Surrogate-model predictions

According to ML-HSE06, an O interstitial beside Be replacing a C atom in 4H-SiC (space group P63mc) has a binding energy associated with Be_C(-2) + O_i(0) → Be_C–O_i(-2) of 0.74 eV.